About these data: all values are estimated by a machine-learned model of the named method and are neither calculated nor measured. Some random noise has been added.

The table lists the ML-HSE06 binding energy (drop in energy from two distant neutral defects to one neutral pair) for a complex of the C_Mo substitutional defect and Al on the Mo sublattice at nearest-neighbour separation in monolayer MoS2 as 1.2 eV.
At the ML-r2SCAN+rVV10 level, the relaxed separation work (lower of the values for leaving the impurity on the film or on the substrate) for the Ag(001)/rock salt-type TiN(001) junction incorporating 13.7 atoms of Al per square nanometre (remark: this method has passed no lab check, and failed one on pairs that react) is about 1.9 J/m2.
Within the ML-HSE06 approximation, the incremental binding energy (separate cluster and interstitial minus the combined complex, all neutral) for interstitial Cu added to a vacancy with two Si on neighbouring lattice sites in germanium takes the value 3.41 eV.
With exchange and correlation described by ML-HSE06, the trap binding energy (last interstitial only, all species neutral, positive if trapped) for the complex formed when the Pt interstitial joins the vacancy-centred P3V cluster in Ge is 4.2 eV.
In this work, the defect-pair binding energy (all species neutral, positive for attraction) for La2O3 (P-3m1) containing the S_i defect and one Nb atom in place of a host La atom as nearest neighbours at the ML-HSE06 level is 4.5 eV.
ML-r2SCAN work of separation after relaxation for the In(101)/rock salt-type LiF(110) interface with 3.7 atoms of Si per square nanometre (remark: not checked against measurements): 0.4 J/m2.
In the case of Ir(111) on MoB2(01-12) (rhombohedral MoB2 structure) with Cl at an areal density of 8.1 nm^-2 where the two meet (remark: this method has passed no lab check, and failed one on pairs that react), the work of adhesion (energy per area to part the interface into relaxed surfaces, leaving the impurity where the energy is lower) from ML-r2SCAN+rVV10 is 0.5 J/m2.
